In place of calculations or measurements, all entries below give a machine-learned model's estimate of what the named method would yield. Some random noise has been added.

Turning to Ir(001) bonded to LaAlO3(11-20) with 4.9 atoms of O per square nanometre in between (remark: not checked against measurements), the estimated r2SCAN work of separation after relaxation amounts to 1.46 J/m2.
Estimated r²SCAN+rVV10 puts the work of separation (relaxed separated slabs minus the joined interface, per unit area, with the impurity on its preferred side) for Sc(0001) on VB(111) with O at 11.4 atoms per nm² trapped beneath the film (remark: this method has passed no lab check, and failed one on pairs that react) at 2.52 J/m2.
At the estimated r2SCAN level, the best-site segregation energy for an interface between YSi and SiGe(001) containing the H_i defect (remark: an idealized interface) is -1.26 eV.
The estimated HSE06 number for the binding energy (positive if they attract) (between neutral defects) of a copper–strontium defect pair (Cu_Ge–Sr_Ge) in α-Ge is 1.6 eV.
Within the estimated r2SCAN approximation, the separation energy per unit area (after relaxation, impurity kept on the side that minimizes the energy) for an interface holding an amount of S equivalent to 1/2 ML between Cu(001) and MgCO3(10-14) (remark: not checked against measurements) takes the value 0.2 J/m2.
For interstitial W located at the Si(110)/PdGa5 (relaxed from COD 1522867) boundary (remark: an idealized interface), the estimated r2SCAN energy of segregation (dopant at the optimal interface site minus dopant in the semiconductor) is -2.38 eV.
We consider the Co(0001)/WSi2(001) boundary decorated with Mn at a dose of 1.3e15 cm^-2 (remark: not checked against measurements), for which the estimated r2SCAN relaxed work of adhesion is 4.93 J/m2.
Property: pair binding energy (> 0 is attractive) for neutral defects; system: Si on O's site next to W on Hf's site in monoclinic HfO2 (P21/c); estimated HSE06 value: 0.11 eV.
Within the estimated HSE06 approximation, the binding energy (positive if they attract) (between neutral defects) for Al on Si's site next to interstitial Nb in diamond cubic Si (Fd-3m) takes the value 1.64 eV.
Turning to interstitial Ti at the Hf5Ge3/Si(111) interface (remark: an idealized interface), the estimated r2SCAN minimum segregation energy (interface minus semiconductor interior, at the most favourable site) amounts to about -2.48 eV.
System: a Mg–N defect pair (Mg<sub>Ge</sub>–N<sub>i</sub>) in zinc blende SiGe (an ordered alloy); functional: estimated HSE06; binding energy E<sub>b</sub> for neutral defects (energy released on pairing): 2.16 eV.
Within estimated HSE06, the pairing energy (neutral pair from neutral constituents, positive = bound) for Mn at an interstitial site neighboring a substitutional Mn atom (Mn_i–Mn_Ge) in diamond-cubic Ge comes to 2.62 eV.
The binding energy (positive if they attract) (between neutral defects) that estimated HSE06 assigns to the magnesium–gold complex (Mg_{Zn}–Auᵢ) in zinc telluride is 0.82 eV.
